Estimates only: a machine-learned model predicted what each named method would give, and no value below is a calculation or measurement. Some random noise has been added.

Entry for an interface between Ti3Rh5 and Si(110) containing bismuth on the Si sublattice (remark: an idealized interface): ML-r2SCAN meta-GGA interfacial segregation energy = -1.1 eV.
Checked the ML-r2SCAN meta-GGA segregation energy (minimum dopant energy over interface sites minus its energy within the semiconductor) for a substitutional antimony atom where RhIn (relaxed from COD 1539275) meets Si(100) (remark: an idealized interface) and got -0.93 eV.
[ML-r2SCAN meta-GGA] The segregation energy (energy change on moving the dopant from inside the semiconductor to its most stable interface site) for the hafnium interstitial at the interface of NbGe2 on SiGe(110) (remark: an idealized interface) is -3.03 eV.
Question: For the arsenic-on-Ge substitution at the Ge(110) face beneath a layer of ScSi (CrB type) (remark: an idealized interface), what is the solute segregation energy (energy with the dopant at its preferred interface site less that with it in the semiconductor) in ML-r2SCAN meta-GGA? Answer: -1.56 eV.
The ML-r2SCAN meta-GGA functional places the solute segregation energy (energy with the dopant at its preferred interface site less that with it in the semiconductor) for the FeGe/Ge(100) interface with indium on a host lattice site (remark: an idealized interface) at about -1.12 eV.
As for interstitial cobalt at the interface that Si(111) forms with Ti3Ga (remark: an idealized interface), the bulk-to-interface transfer energy (dopant energy at the best interface site minus that in the semiconductor) with ML-r2SCAN meta-GGA comes out at -3.25 eV.
The ML-r2SCAN meta-GGA value of the dopant segregation energy for an extra fluorine atom between lattice sites at an interface site in the Nb3Ge/Ge(111) stack (remark: an idealized interface) is about -1.1 eV.
The ML-r2SCAN meta-GGA result for the minimum segregation energy (interface minus semiconductor interior, at the most favourable site) of a single ruthenium interstitial at an interface site in the Zr/Si(111) stack (remark: an idealized interface) is -3.1 eV.
The ML-r2SCAN meta-GGA dopant segregation energy for the tellurium-on-Si substitution at the Si(100) face beneath a layer of BaSi6 (remark: an idealized interface) is about -2.2 eV.
The value we adopt for the ML-r2SCAN meta-GGA interface segregation energy (lowest-energy interface site minus semiconductor bulk site) of the Ti_i defect at the SiGe(110) face beneath a layer of AuCu (remark: an idealized interface) is -2.4 eV.
The ML-r2SCAN meta-GGA prediction for the interfacial segregation energy (energy at the preferred interface site, taking the semiconductor interior as zero) of one gallium atom in place of a host Si atom at the Si(111) face beneath a layer of Nb3In (remark: an idealized interface) is -0.9 eV.
